Neural-network predictions for materials that may not exist (not calculations).

[ML-r²SCAN] orthorhombic CoMg14Ni in Amm2, No. 38: single-crystal elastic constant C33 = 79 GPa